Estimated by a model fitted to DFT

{"formula": "zinc-blende InP", "sg": "F-43m", "case": "As on In's site next to Ga on P's site", "xc": "estimated HSE06 hybrid DFT", "remark": "shallow levels aren't counted", "acceptor level (−/0) above E_v [eV]": 1.34}
{"formula": "h-BN", "case": "complex of a Ba-on-B substitution and a W-on-B substitution", "xc": "surrogate HSE06 hybrid DFT", "binding energy E_b for Ba_B^{+} + W_B^{2+} ⇌ (Ba_B-W_B)^{3+} (positive = bound) [eV]": 0.54}